{"compound": "amorphous Hf62Pt38 oxide", "method": "ML-r2SCAN", "remark": "a learned potential made the glass", "static relative permittivity": 17.2}
{"compound": "KVO(SO4)2", "space_group": "P212121", "system": "300 K", "method": "ML-r2SCAN", "lattice thermal conductivity κl in the absence of isotopic disorder [W m⁻¹ K⁻¹]": 1.02}
{"compound": "V2WO4(SnO4)2", "space_group": "Pbcn", "system": "H interstitial defect", "method": "ML-r2SCAN with HSE06 band edges", "remark": "further charges may be stable", "(+1/0) defect level above the top of the valence band [eV]": 3.11}
{"compound": "I4/mmm WSi2(001) on Fm-3m SrSe(100), fit 2", "method": "ML-r2SCAN+rVV10 with HSE06 band edges", "remark": "this method failed a lab check", "electron Schottky barrier [eV]": 1.19}
{"compound": "RbIO3(11-20) [R3m] on a Si(111) [Fd-3m] substrate", "method": "ML-r2SCAN+rVV10 with HSE06 band edges", "ΔEv (film relative to the substrate) [eV]": -1.82}
{"compound": "P-6m2 MoP(10-10) on I41/amd ScPO4(100)", "method": "ML-r2SCAN+rVV10 with HSE06 band edges", "remark": "this method failed a lab check", "electron Schottky barrier [eV]": 2.61}
{"compound": "PdP2", "space_group": "C2/c", "system": "interstitial H, in the growth that favours it most", "method": "ML-r2SCAN with HSE06 band edges", "remark": "further charges may be stable", "energy of defect formation with the Fermi level at the gap centre [eV]": 1.30}
{"compound": "lithium orthoantimonate", "space_group": "P2/c", "system": "substitutional N on the Sb site, at the allowed chemical potentials that minimize its formation energy", "method": "ML-r2SCAN with HSE06 band edges", "remark": "further charges may be stable", "energy of defect formation with the Fermi level at the gap centre [eV]": 5.42}
{"compound": "barium", "space_group": "Im-3m", "system": "dilute limit of Sb doping", "method": "ML-r2SCAN", "solution enthalpy referenced to the pure solute element [eV]": -2.13}
{"compound": "Mo3B2(100) [P4/mbm] on top of Sr2Ta2O7(010) [Cmcm]", "method": "ML-r2SCAN+rVV10", "remark": "this method failed a lab check", "ideal work of separation [J/m²]": 1.60}
{"compound": "ScAl3Ni2Pt", "space_group": "R-3m", "system": "(10-14) surface", "method": "ML-PBEsol", "surface energy per unit area [J/m²]": 1.78}
{"compound": "MgSc7V7O28(SO4)", "space_group": "I222", "system": "(010) surface", "method": "ML-r2SCAN", "surface energy per unit area [J/m²]": 0.66}